According to ML-r²SCAN+rVV10, the (110) facet of gallium aluminum arsenide GaAl4As5 (Cmc21) has a surface energy of 0.87 J/m2.